These calculated values have been blurred a little, so none is exact

wurtzite GaN (space group P63mc), Mg on Ga's site next to Sc on Ga's site by approximate HSE06 → distance of the 0/-1 level below the conduction band 3 eV
monoclinic HfO2 (space group P21/c), complex of the S_O substitutional defect and one La atom in place of a host Hf atom at nearest-neighbour separation by approximate HSE06 (remark: the host may rearrange around La_Hf–S_O(+7); La_Hf–S_O(+7) may not be converged; La_Hf–S_O(+5) may not be converged; the host may rearrange around La_Hf–S_O(+5); a level of La_Hf–S_O may be missing) → energy of the +7/+5 transition below the conduction band bottom 5.61 eV
β-Ga2O3, complex of substitutional C on the O sublattice and a Si atom occupying a Ga site by approximate HSE06 → transition level below conduction band (0/-1) 0.82 eV
α-quartz SiO2, first-neighbour pair formed by a vacancy left by a missing Si atom and C substituting for Si by approximate HSE06 (remark: C_Si–v_Si(-2) has rearranged away from the named sites; the host may rearrange around C_Si–v_Si(-2); C_Si–v_Si(-2) may not be converged; C_Si–v_Si(-3) may not be converged; C_Si–v_Si can rearrange into a lower defect) → E_C − ε(-2/-3) 2.32 eV
rutile SnO2, 1NN complex of a single Sb atom replacing Sn with the Ga_Sn substitutional defect by approximate HSE06 → +1/0 transition level relative to the CBM (downward) 2.03 eV
HfZrO4 (space group Pc), W_Hf-Y_Hf pair, an ordered alloy by approximate HSE06 → 0/-1 transition level relative to the CBM (downward) 2.01 eV
bulk 2H-MoS2, C_S substitutional defect with a single Ti atom replacing Mo as its nearest neighbour by approximate HSE06 → transition level below conduction band (0/-1) 1.79 eV
α-CaF2, 1NN complex of substitutional O on the F site with the Na_Ca substitutional defect by approximate HSE06 (remark: the host may rearrange around Na_Ca–O_F(0)) → ε(0/-1) measured down from the conduction band edge 6.33 eV
rhombohedral LaAlO3, Hf in place of one Al atom next to a N atom occupying an O site by approximate HSE06 (remark: Hf_Al–N_O(+5) is lower with its parts further apart; Hf_Al–N_O(+5) may not be converged; Hf_Al–N_O(+4) has rearranged away from the named sites; Hf_Al–N_O(+4) may not be converged) → energy of the +5/+4 transition below the conduction band bottom 5.56 eV
MgO (space group Fm-3m), complex of a B atom occupying a Mg site and F at an O site by approximate HSE06 (remark: B_Mg–F_O can rearrange into a lower defect) → transition level below conduction band (+1/0) 1.15 eV
silicon, N interstitial by approximate HSE06 → transition level below conduction band (+1/0) 1.01 eV
corundum (Al2O3), Hf atom occupying an Al site by approximate HSE06 (remark: some electrons of Hf_Al(-2) may be the host's own) → depth of the -1/-2 level below the CBM 0.32 eV